Rough figures, taken from calculations and perturbed at random.

For the carbon–vacancy complex (C_As–V_As) in c-AsB (remark: C_As–v_As(-1) can rearrange into a lower defect; C_As–v_As(-2) can rearrange into a lower defect; at or just beyond a band edge in HSE06), the (-/2-) CTL above the VBM at the approximate HSE06 level of theory is 2.13 eV.
In the case of Cr migration by the vacancy mechanism in Mo (Im-3m, bcc, on Mo's site, paired with a vacancy of Mo), the vacancy–solute binding energy (positive values indicate attraction) from approximate r²SCAN is about 0.06 eV.
At the approximate HSE06 level, the (2+/0) CTL below the CBM for the arsenic–fluorine complex (As_Si–F_i) in Si is 0.79 eV.
With approximate r2SCAN+rVV10, the separation work for a CuPd(110)/FeSi-type CoSi(001) stack (remark: this method failed its lab check) is about 4.08 J/m2.
Note on cobalt in rhodium at 500 K: grain-boundary segregation free energy ΔG_seg with approximate r²SCAN is about -0.14 eV.
Note that the approximate r²SCAN migration barrier along [0 0 1] for titanium hopping between interstitial positions in rutile GeO2 (P42/mnm, tetragonal, +2 charge state) (remark: At the highest saddle the closed shell isn't the lowest electronic state) is about 2.05 eV.
The approximate HSE06 data give the Eb (> 0 is attractive) for O_C²⁺ + P_C⁺ → (O_C–P_C)³⁺ for the oxygen–phosphorus complex (O_C–P_C) in 4H-CSi (P63mc, hexagonal) as about -0.90 eV.
